formula, space group, system, method, surface energy per unit area [J/m^2]
MnZn₃, I4/mmm, (1 1 6) surface, ML-DFT (r2SCAN), 1.23